Machine-learning estimates, not calculations

With ML-predicted r2SCAN+rVV10, we obtain for Cmcm TiSi2(021) on P6/mmm TaB2(10-11) a work of separation (WoS) of 2.37 J/m2.
Calculations on Al(001)/B-terminated MgB2(0001) with ML-predicted r2SCAN+rVV10 (remark: this method has passed no lab check, and failed one on pairs that react) yield an interfacial cleavage energy of 4.03 J/m2.
Calculations on cubic NbO(100) deposited on orthorhombic HfSi2(010) with ML-predicted r2SCAN+rVV10 yield a work of separation (WoS) of 3.83 J/m2.
With ML-predicted r2SCAN+rVV10, we obtain for tetragonal SnO2(101) deposited on cubic CuCl(110) a work of separation (WoS) of 0.93 J/m2.
Calculations on cubic perovskite RbCaF3(100) deposited on tetragonal AgGaSe2(101) with ML-predicted r2SCAN+rVV10 yield a work of separation (WoS) of 0.56 J/m2.
Calculations on pyrite-type PdAs2(111) deposited on hexagonal NbSi2(0001) with ML-predicted r2SCAN+rVV10 yield a work of separation (WoS) of 2.79 J/m2.
Calculations on tetragonal Zr3Te(100) deposited on cubic BaO(100) with ML-predicted r2SCAN+rVV10 (remark: this method failed a lab check: work of separation) yield a work of separation (WoS) of 1.54 J/m2.
With ML-predicted r2SCAN+rVV10, we obtain for triclinic In4Sn3O12(01-1) deposited on tetragonal MgF2(110) a work of separation (WoS) of 0.98 J/m2.
Calculations on hexagonal LiPd(10-11) deposited on monoclinic Ta2O5(100) with ML-predicted r2SCAN+rVV10 (remark: this method failed a lab check: work of separation) yield a work of separation (WoS) of 1.66 J/m2.
With ML-predicted r2SCAN+rVV10, we obtain for β-Co(100) deposited on zircon-type ThSiO4(110) (remark: this method failed a lab check: work of separation) a work of separation (WoS) of 1.19 J/m2.
Calculations on tetragonal YSi2(001) deposited on orthorhombic InS(100) with ML-predicted r2SCAN+rVV10 (remark: this method failed a lab check: work of separation) yield a work of separation (WoS) of 0.5 J/m2.
With ML-predicted r2SCAN+rVV10, we obtain for hexagonal MnBi(10-10) deposited on wurtzite-derived Mg2PN3(100) (remark: this method failed a lab check: work of separation) a work of separation (WoS) of 0.45 J/m2.